Machine-learning estimates (not first-principles results)

[ML-r2SCAN] stack with a mixed oxide of lanthanum (75%) and ytterbium (25%) between amorphous SiO2 and amorphous HfO2 (remark: a learned potential made the glass; this method failed a lab check; the HfO2 is largely crystalline): V_t shift = -0.56 V
[ML-r2SCAN] stack with a mixed oxide of tantalum (75%) and mercury (25%) between amorphous SiO2 and amorphous HfO2 (remark: a learned potential made the glass; this method failed a lab check; the HfO2 is largely crystalline): V_t shift = -0.52 V
[ML-r2SCAN] stack with a mixed oxide of calcium (50%) and lutetium (50%) between amorphous SiO2 and amorphous HfO2 (remark: a learned potential made the glass; this method failed a lab check; the HfO2 is largely crystalline): V_t shift = -0.59 V
[ML-r2SCAN] stack with a mixed oxide of lithium (75%) and samarium (25%) between amorphous SiO2 and amorphous HfO2 (remark: a learned potential made the glass; this method failed a lab check; the HfO2 is largely crystalline): V_t shift = -0.78 V
[ML-r2SCAN] stack with a mixed oxide of ytterbium (75%) and aluminum (25%) between amorphous SiO2 and amorphous HfO2 (remark: a learned potential made the glass; this method failed a lab check; the HfO2 is largely crystalline): V_t shift = -0.19 V
[ML-r2SCAN] stack with a mixed oxide of cesium (50%) and gadolinium (50%) between amorphous SiO2 and amorphous HfO2 (remark: a learned potential made the glass; this method failed a lab check; the HfO2 is largely crystalline): V_t shift = -1.19 V
[ML-r2SCAN] amorphous SiO2/HfO2 with an oxide layer of 75% W and 25% Li (remark: a learned potential made the glass; this method failed a lab check; the HfO2 is largely crystalline): V_t shift = -0.49 V
[ML-r2SCAN] stack with a mixed oxide of radium (75%) and indium (25%) between amorphous SiO2 and amorphous HfO2 (remark: a learned potential made the glass; this method failed a lab check; the HfO2 is largely crystalline): V_t shift = -1.01 V
[ML-r2SCAN] amorphous SiO2/HfO2 with an oxide layer of 75% Ga and 25% Tm (remark: a learned potential made the glass; this method failed a lab check; the HfO2 is largely crystalline): V_t shift = 0.02 V
[ML-r2SCAN] stack with a mixed oxide of lanthanum (50%) and vanadium (50%) between amorphous SiO2 and amorphous HfO2 (remark: a learned potential made the glass; this method failed a lab check; the HfO2 is largely crystalline): V_t shift = -0.39 V
[ML-r2SCAN] stack with a mixed oxide of vanadium (75%) and cerium (25%) between amorphous SiO2 and amorphous HfO2 (remark: a learned potential made the glass; this method failed a lab check; the HfO2 is largely crystalline): V_t shift = -0.36 V
[ML-r2SCAN] stack with a mixed oxide of boron (50%) and molybdenum (50%) between amorphous SiO2 and amorphous HfO2 (remark: a learned potential made the glass; this method failed a lab check; the HfO2 is largely crystalline): V_t shift = -0.22 V
[ML-r2SCAN] stack with a mixed oxide of niobium (75%) and carbon (25%) between amorphous SiO2 and amorphous HfO2 (remark: a learned potential made the glass; this method failed a lab check; the HfO2 is largely crystalline): V_t shift = -0.29 V
[ML-r2SCAN] amorphous SiO2/HfO2 with an oxide layer of Zn, at 3.6×10¹⁴ cations/cm² (remark: a learned potential made the glass; this method failed a lab check; the HfO2 is largely crystalline): V_t shift = -0.34 V
[ML-r2SCAN] stack with a mixed oxide of tantalum (75%) and phosphorus (25%) between amorphous SiO2 and amorphous HfO2 (remark: a learned potential made the glass; this method failed a lab check; the HfO2 is largely crystalline): V_t shift = -0.31 V
[ML-r2SCAN] stack with a mixed oxide of protactinium (75%) and tellurium (25%) between amorphous SiO2 and amorphous HfO2 (remark: a learned potential made the glass; this method failed a lab check; the HfO2 is largely crystalline): V_t shift = -0.39 V
[ML-r2SCAN] a-SiO2/AlO_x/a-HfO2 (3.6×10¹⁴ Al atoms/cm² in the interlayer) (remark: a learned potential made the glass; this method failed a lab check; the HfO2 is largely crystalline): V_t shift = 0.20 V
[ML-r2SCAN] amorphous SiO2/HfO2 with an oxide layer of 75% Dy and 25% U (remark: a learned potential made the glass; this method failed a lab check; the HfO2 is largely crystalline): V_t shift = -0.26 V
[ML-r2SCAN] stack with a mixed oxide of boron (50%) and vanadium (50%) between amorphous SiO2 and amorphous HfO2 (remark: a learned potential made the glass; this method failed a lab check; the HfO2 is largely crystalline): V_t shift = -0.19 V
[ML-r2SCAN] a-SiO2/AlO_x/a-HfO2 (10.9×10¹⁴ Al atoms/cm² in the interlayer) (remark: a learned potential made the glass; this method failed a lab check; the HfO2 is largely crystalline): V_t shift = 0.20 V
[ML-r2SCAN] stack with a mixed oxide of dysprosium (75%) and technetium (25%) between amorphous SiO2 and amorphous HfO2 (remark: a learned potential made the glass; this method failed a lab check; the HfO2 is largely crystalline): V_t shift = -0.33 V
[ML-r2SCAN] amorphous SiO2/HfO2 with an oxide layer of 75% Yb and 25% Pm (remark: a learned potential made the glass; this method failed a lab check; the HfO2 is largely crystalline): V_t shift = -0.34 V
[ML-r2SCAN] amorphous SiO2/HfO2 with an oxide layer of 50% Al and 50% Tm, at 3.6×10¹⁴ cations/cm² (remark: a learned potential made the glass; this method failed a lab check; the HfO2 is largely crystalline): V_t shift = -0.09 V
[ML-r2SCAN] stack with a mixed oxide of magnesium (50%) and phosphorus (50%) between amorphous SiO2 and amorphous HfO2 (remark: a learned potential made the glass; this method failed a lab check; the HfO2 is largely crystalline): V_t shift = -0.32 V